Crystal & Space group & Method & Result \\
\hline
TaSb$_{3}$ & R$\bar{3}$m, no. 166 & ML-r²SCAN & single-crystal elastic constant C12 40 GPa \\
Sr$_{2}$Ni$_{3}$Zn$_{2}$ & C2/m, no. 12 & ML-r²SCAN & plasma frequency along the direction where it is lowest 2.60 eV \\
KTlRuBr6 & P-31c & ML-r2SCAN + SOC & spin-splitting parameter α of the valence band 0.0000 eV Å \\
Cr3Fe7C2 & P-6m2 & ML-r²SCAN & maximum local moment m$_{max}$ 2.83 Bohr magnetons \\